Estimates for ideal, clean interfaces

formula & theory & remark & result \\
\hline
Pnma Ir3Si4(100) on Cmcm CaAg(111) & ML-predicted r2SCAN+rVV10 & - & separation work 2.4 J m⁻² \\
cubic ZrN (100)/hexagonal Co (10-11) & ML-predicted r2SCAN+rVV10 & - & separation work 2.7 J m⁻² \\
L21 Co2FeAl (111)/monoclinic V2O5 (001) & ML-predicted r2SCAN+rVV10 & this method failed a lab check: work of separation & separation work 2.3 J m⁻² \\
cubic YPd3 (110)/tetragonal Zr3Te (110) & ML-predicted r2SCAN+rVV10 & - & separation work 4.5 J m⁻² \\
orthorhombic ScGe2 (010)/orthorhombic Zr2Se (100) & ML-predicted r2SCAN+rVV10 & - & separation work 2.1 J m⁻² \\
orthorhombic KAs (001)/monoclinic HfO2 (11-1) & ML-predicted r2SCAN+rVV10 & - & separation work 0.5 J m⁻² \\
TiN (001)/TiSi2 (001) (C54 type) & ML-predicted r2SCAN+rVV10 & this method has passed no lab check, and failed one on pairs that react & ideal work of separation (W_sep) 1.9 J m⁻² \\
cubic BaSnO3 (110)/cubic CaSe (100) & ML-predicted r2SCAN+rVV10 & - & separation work 0.8 J m⁻² \\
R-3m Ti8C5(01-12) on Fm-3m Ni(111) & ML-predicted r2SCAN+rVV10 & - & separation work 3.9 J m⁻² \\
body-centered tetragonal In (101)/rhombohedral RbDyO2 (10-11) & ML-predicted r2SCAN+rVV10 & this method failed a lab check: work of separation & separation work 0.5 J m⁻² \\
α-Pt2Si (112)/cubic Li2Te (110) & ML-predicted r2SCAN+rVV10 & this method failed a lab check: work of separation & separation work 1.1 J m⁻² \\
hexagonal Cd (10-11)/rock-salt NiO (100) & ML-predicted r2SCAN+rVV10 & this method failed a lab check: work of separation & separation work 0.8 J m⁻² \\
cubic LaH2 (111)/hexagonal Cr2AlC (0001) & ML-predicted r2SCAN+rVV10 & - & separation work 2.3 J m⁻² \\
rhombohedral Ni3S2 (10-11)/rhombohedral KLaTe2 (0001) & ML-predicted r2SCAN+rVV10 & this method failed a lab check: work of separation & separation work 0.3 J m⁻² \\
cubic Mo3Ge (100)/monoclinic TaAs2 (20-1) & ML-predicted r2SCAN+rVV10 & - & separation work 3.2 J m⁻² \\
monoclinic Ni3Sn4 (001)/fcc Ag (111) & ML-predicted r2SCAN+rVV10 & - & separation work 1.8 J m⁻² \\
orthorhombic CaTi2O4 (001)/D022 NbGa3 (101) & ML-predicted r2SCAN+rVV10 & - & separation work 1.5 J m⁻² \\
tetragonal HgCdTe2 (001) [zincblende (100)]/cubic RbCaF3 (100) & ML-predicted r2SCAN+rVV10 & - & separation work 0.4 J m⁻² \\
zinc-blende ZnTe (100)/rock-salt LiF (100) & ML-predicted r2SCAN+rVV10 & - & separation work 0.3 J m⁻² \\
hexagonal MgB2 (10-10)/NaTl-type LiGa (110) & ML-predicted r2SCAN+rVV10 & - & separation work 2.4 J m⁻² \\
I23 Bi12GeO20(100) on P42/nmc ZrO2(001) & ML-predicted r2SCAN+rVV10 & - & separation work 1.4 J m⁻² \\
trigonal Sb2Te (0001)/tetragonal CoPt (100) & ML-predicted r2SCAN+rVV10 & - & separation work 2.2 J m⁻² \\
MoSi2-type TaNi2 (110)/cubic VH2 (111) & ML-predicted r2SCAN+rVV10 & - & separation work 3.4 J m⁻² \\
spinel MgSc2S4 (110)/rhombohedral RbDyO2 (10-14) & ML-predicted r2SCAN+rVV10 & - & separation work 0.8 J m⁻² \\